Approximate values: calculated results with some random noise added.

For the migration barrier Em in the [0 0 1] direction for Cl migration by the interstitial mechanism in HfSiO4 (I41/amd, zircon-type, charge +1) (remark: The lowest form's or the saddle's largest moves, in the smaller cell and then in HSE06, add up to over 0.8 Å, so HSE06's value is less sure), the approximate HSE06 hybrid DFT value is 0.08 eV.
Applied to MoSi2N4 monolayer in contact with VTe2 (remark: this method failed a lab check: a barrier's change between two contacts, against spectra), approximate r²SCAN+rVV10 with HSE06 band edges gives the Schottky barrier Φn as 0.81 eV.
Within the approximate HSE06 hybrid DFT approximation, the energy of the highest saddle point for an impurity jump for diffusion of Zr-site Nb via Zr vacancies in monoclinic ZrO2 (charge state -3) takes the value about 2.97 eV.
Approximate r²SCAN+rVV10 with HSE06 band edges | Cmcm CaPtO3(110) deposited on Pca2_1 ZrO2(110) | conduction-band offset (film minus the substrate) | about -0.8 eV
Based on approximate r2SCAN meta-GGA, the ε(0/2+) − Ev for Al on Ga's site next to a vacancy of O in InGaZnO4 (P2/m, an ordered alloy) is estimated at 1.40 eV.
The Schottky barrier Φn for NiSi on Si(100), with B segregated at the interface (remark: this method failed its lab check), according to approximate r²SCAN with HSE06 band edges, is about 0.71 eV.
What does approximate HSE06 hybrid DFT give for the segregation energy E_seg from the In0.5Ga0.5As interior of interstitial H at the In0.5Ga0.5As/InP(001) interface (at a coverage of 1.43 × 10¹⁴ atoms cm⁻²)? 0.01 eV.
The valence-band offset (film minus the substrate) obtained with approximate r²SCAN+rVV10 with HSE06 band edges for Pnma GeS(100) on Cmc21 Mg2PN3(100) is 1.0 eV.
